Formula, Space group, Case, Method, Remark, Result
V₂GaC(10-10) deposited on CdSnAs₂(110), -, -, ML-r2SCAN+rVV10 with HSE06 band edges, this method failed a lab check, electron barrier -0.36 eV
"NaTaO₃/KNbO₃ heterojunction, strained to SrHf₀.₂₅Ti₀.₇₅O₃ (001)", -, -, an ML model of a dielectric-dependent hybrid+SOC, this method failed a lab check, hole barrier from the first layer into the second -0.26 eV
HoRh(111) deposited on monoclinic Ga₂O₃(100), -, -, ML-r2SCAN+rVV10 with HSE06 band edges, this method failed a lab check; 4f levels left out, electron barrier 0.01 eV
amorphous Si₂₅Sr₆.₂La₅.₁O₆₃.₈, -, -, ML-r2SCAN, a learned potential made the glass, static dielectric constant 8.1
Rb2PdF6, P63mc, -, ML-r2SCAN, -, predicted band gap 2.90 eV
"Zn₀.₆₂₅Mg₀.₃₇₅S₀.₁₂₅Se₀.₈₇₅/GaAs₁₋ₓSbₓ (x = 0.125) heterojunction, strained to InAs (110)", -, -, ML-HSE06+SOC, this method failed a lab check, hole barrier from the first layer into the second -1.39 eV
V6PtSb, Pm-3, -, ML-BEEF-vdW, -, predicted band gap 0.00 eV
monoclinic Al₅Sb₄P, C2, -, ML-r2SCAN, -, formation energy -0.34 eV/atom
tetragonal Na₂HAt, P4/nmm, -, ML-r2SCAN, -, mean electron effective mass 0.39 m_e
Ta2Be17, R-3m, (0001) surface, ML-RPBE, -, adsorption energy of H by RPBE -0.76 eV
TiSb on top of InGaAs₂(110), -, -, ML-r2SCAN with HSE06 band edges, this method failed a lab check, electron barrier -0.18 eV
P63/mmc Er(0001) on Fm-3m ScN(100), -, -, ML-r2SCAN+rVV10 with HSE06 band edges, this method failed a lab check; 4f levels left out, electron barrier -0.10 eV